Estimated by a model fitted to DFT

## h-BN (P63/mmc), single As atom replacing N adjacent to substitutional C on the N site
surrogate HSE06 results
remark: shallow levels aren't counted
+1/0 ionization level above the VBM: 1.74 eV

## cubic Y2O3 (Ia-3), 1NN complex of a single S atom replacing O with Ge at a site normally held by Y
estimated HSE06 results
remark: shallow levels aren't counted
transition level above valence band (-1/-2): 5.07 eV

## monoclinic HfO2 (P21/c), single Re atom replacing Hf in the first coordination shell of one Li atom in an interstitial position
ML-estimated HSE06 results
remark: shallow levels aren't counted
+2/+1 charge-state transition energy above the VBM: 3.46 eV

## wurtzite AlN, complex of Hf occupying one Al site and interstitial Al at nearest-neighbour separation
surrogate HSE06 results
remark: shallow levels aren't counted
+1/0 level relative to the VBM: 4.43 eV

## diamond, Na interstitial beside a Be atom occupying a C site
ML-HSE06 results
remark: shallow levels aren't counted
thermodynamic charge transition level (+1/0) from the valence band: 0.56 eV

## 2H-MoS2, chromium interstitial paired with a H_i interstitial
estimated HSE06 results
remark: shallow levels aren't counted
transition level for +1/0 relative to the VBM: 1.29 eV

## θ-Al2O3, C on O's site next to interstitial Na
ML-estimated HSE06 results
remark: shallow levels aren't counted
transition level for +4/+3 relative to the VBM: 1.3 eV

## rhombohedral LaAlO3, nearest-neighbor pair of a carbon interstitial and silicon on the lanthanum site
ML-predicted HSE06 results
remark: shallow levels aren't counted
+5/+3 thermodynamic level (from VBM): 2 eV

## monoclinic ZrO2 (P21/c), In_Zr-Sc_Zr complex
estimated HSE06 results
remark: shallow levels aren't counted
0/-2 level, VBM-referenced: 1.17 eV

## wurtzite ZnO, complex of Lu replacing a Zn atom and a Sn_Zn substitution
estimated HSE06 results
remark: shallow levels aren't counted
+3/+2 thermodynamic level (from VBM): 1.92 eV

## β-Si3N4, P_Si-Li_i pair
estimated HSE06 results
remark: shallow levels aren't counted
transition level above valence band (+2/0): 2.83 eV

## bixbyite In2O3, Ge substituting for In and the Mn interstitial on neighbouring sites
ML-estimated HSE06 results
remark: shallow levels aren't counted
transition level above valence band (+2/+1): 2.27 eV